Estimates for ideal, clean interfaces

ML-predicted r²SCAN+rVV10 predicts that Pnma Ni2Ge(001) on Im-3m V(110) has a work of separation of 4.93 J/m².

ML-predicted r²SCAN+rVV10 predicts that LaPb3(111)/Si(111) (remark: this method failed a lab check: work of separation) has a work of separation of 2 J/m².

ML-predicted r²SCAN+rVV10 predicts that P6/mmm LaZn5(0001) on P6/mmm HfB2(0001) has a work of separation of 4.46 J/m².

ML-predicted r²SCAN+rVV10 predicts that ZrTe3(001)/FeNi3(110) has a work of separation of 1.76 J/m².

ML-predicted r²SCAN+rVV10 predicts that SiGe(110)/BaB2Se6(001) has a work of separation of 0.72 J/m².

ML-predicted r²SCAN+rVV10 gives FeRh(111)/Th(100) a work of separation of 3.59 J/m².

ML-predicted r²SCAN+rVV10 gives Fm-3m CaSe(100) on F-43m InSb(100) a work of separation of 0.39 J/m².

ML-predicted r²SCAN+rVV10 predicts that Ar(110)/Mg3Nb6O11(11-20) has a work of separation of 0.26 J/m².

ML-predicted r²SCAN+rVV10 gives LaCu2(0001)/TaB(111) a work of separation of 3.55 J/m².

ML-predicted r²SCAN+rVV10 gives ZnRh2O4(100)/SrSe(100) a work of separation of 1.56 J/m².

ML-predicted r²SCAN+rVV10 predicts that Pbcn V2C(010) on Cmcm ScGe(010) has a work of separation of 2.96 J/m².

ML-predicted r²SCAN+rVV10 predicts that I4/mmm NbPd3(112) on Cmc21 Zn2PN3(100) (remark: this method failed a lab check: work of separation) has a work of separation of 2.28 J/m².